Estimated by a model fitted to DFT

Calculations on Tm(0001)/ZnTe(100) with ML-estimated r2SCAN+rVV10 (remark: this method failed a lab check: work of separation) yield an interface separation energy of 2 J/m^2.